Estimated by a model fitted to DFT

the Li (110)–Zr-terminated Zr$_{2}$SnC (0001) (211 MAX type) interface was studied in estimated r²SCAN+rVV10 (remark: this method has passed no lab check, and failed one on pairs that react), where its work of separation (WoS) equals 1.95 J/m².
P-6m2 ZrTe(11-20) on R-3m NaLuS2(10-14) was studied in estimated r²SCAN+rVV10 (remark: this method failed a lab check: work of separation), where its work of interfacial separation equals 0.76 J/m².
Within estimated r²SCAN+rVV10, Pm-3m SrTiO3(100) on P4/nmm SnO(001) is found to have a work of interfacial separation of 0.51 J/m².
Within estimated r²SCAN+rVV10, fcc Au (111) on a Chevrel-phase Mo$_{3}$Te$_{4}$ (01$\bar{1}$2) substrate is found to have a work of interfacial separation of 0.89 J/m².